- intermetallic Pr$_4$PdHg in F$\bar{4}$3m: ML-r2SCAN+rVV10 volume 29.0 Å³ per atom
- Ba$_2$In$_3$Si$_3$Ru$_4$Pt$_4$Au in P$\bar{4}$m2: ML-DFT-r2SCAN unscreened Drude plasma energy 3.07 eV
- Sc4Ag3F18 in Cmm2: ML-DFT-r2SCAN phonon band centre 261 1/cm
- radium indium niobium oxide (Ra$_2$InNbO$_6$) in P2$_1$/c, niobium antisite on the indium site: ML-DFT-HSE06 (remark: further charges may be stable) trap depth E$_c$ − E$_t$ (+/0) 1.07 eV